Approximate values from a learned model for known or invented materials:

Ir3Mg on amorphous ZrO2 was studied in ML-r2SCAN (remark: a learned potential made the glass), where its unrelaxed W_sep equals 2.8 J/m^2.